Surrogate-model predictions

Hf2Te (001)/HfMo2 (110) interface by ML-predicted r2SCAN+rVV10 → work of separation W_sep 2.64 J m⁻²
Y (0001)–V-ended cubic perovskite-type SrVO3 (001) interface by ML-predicted r2SCAN+rVV10 (remark: this method has passed no lab check, and failed one on pairs that react) → work of separation W_sep 3.37 J m⁻²
Ti4O5 (100)/LaOF (001) interface by ML-predicted r2SCAN+rVV10 (remark: this method failed a lab check: work of separation) → work of separation W_sep 1.55 J m⁻²
P63/mmc Ti3Al(0001) on Fd-3m SrPd2(111) by ML-predicted r2SCAN+rVV10 → work of separation W_sep 2.62 J m⁻²
NbGa3 (001)/Mg (0001) interface by ML-predicted r2SCAN+rVV10 → work of separation W_sep 2.23 J m⁻²
Fm-3m Pb(100) on Fddd TiSi2(111) by ML-predicted r2SCAN+rVV10 → work of separation W_sep 1.15 J m⁻²
NbO (110)/Ag2SeO4 (011) interface by ML-predicted r2SCAN+rVV10 (remark: this method failed a lab check: work of separation) → work of separation W_sep 1.97 J m⁻²
Pm-3n Nb3Sn(110) on Cc Cu2GeS3(010) by ML-predicted r2SCAN+rVV10 (remark: this method failed a lab check: work of separation) → work of separation W_sep 3.74 J m⁻²
HfRu (111)/BaO2 (001) interface by ML-predicted r2SCAN+rVV10 (remark: this method failed a lab check: work of separation) → work of separation W_sep 3.99 J m⁻²
CdTe (110)/rhombohedral BaTiO3 (11-20) interface by ML-predicted r2SCAN+rVV10 → work of separation W_sep 0.46 J m⁻²
Nb6C5 (11-1)/AcH2 (110) interface by ML-predicted r2SCAN+rVV10 → work of separation W_sep 1.9 J m⁻²
Sr3V2O8 (01-12)/ZnSnF6 (01-12) interface by ML-predicted r2SCAN+rVV10 → work of separation W_sep 0.85 J m⁻²
Fm-3m Co(111) on Pmmn Ag3Sn(001) by ML-predicted r2SCAN+rVV10 → work of separation W_sep 2.47 J m⁻²
TiRu (110)/KAs (001) interface by ML-predicted r2SCAN+rVV10 (remark: this method failed a lab check: work of separation) → work of separation W_sep 1.58 J m⁻²
P63/mmc Hf(10-11) on Pm-3m SrTl(110) by ML-predicted r2SCAN+rVV10 → work of separation W_sep 2.12 J m⁻²
In (110)/Cu (111) interface by ML-predicted r2SCAN+rVV10 → work of separation W_sep 2.03 J m⁻²
Li (110)–C40-type TaSi2 (11−21) interface by ML-predicted r2SCAN+rVV10 (remark: this method has passed no lab check, and failed one on pairs that react) → work of separation W_sep 2.18 J m⁻²
P4/mmm FePd(001) on C2/m Ga2O3(100) by ML-predicted r2SCAN+rVV10 (remark: this method failed a lab check: work of separation) → work of separation W_sep 1.81 J m⁻²
TiAl3 (001)/Sr4As2O (001) interface by ML-predicted r2SCAN+rVV10 (remark: this method failed a lab check: work of separation) → work of separation W_sep 1.03 J m⁻²
In (101)–β-NaFeO2-type LiGaO2 (100) interface by ML-predicted r2SCAN+rVV10 (remark: this method failed a lab check: a work of adhesion's change between two substrates) → work of separation W_sep 1.25 J m⁻²
Al(111) on B-ended YB2(0001) (aluminium diboride structure) by ML-predicted r2SCAN+rVV10 (remark: this method has passed no lab check, and failed one on pairs that react) → work of separation W_sep 3.79 J m⁻²
P-6m2 TaN(10-11) on Pm-3m CoAl(110) by ML-predicted r2SCAN+rVV10 → work of separation W_sep 4.75 J m⁻²
TmMg (100)/orthorhombic CsPbBr3 (010) interface by ML-predicted r2SCAN+rVV10 (remark: this method failed a lab check: work of separation) → work of separation W_sep 1.79 J m⁻²
Fd-3m MgCu2(110) on Fm-3m TaC(100) by ML-predicted r2SCAN+rVV10 → work of separation W_sep 2.44 J m⁻²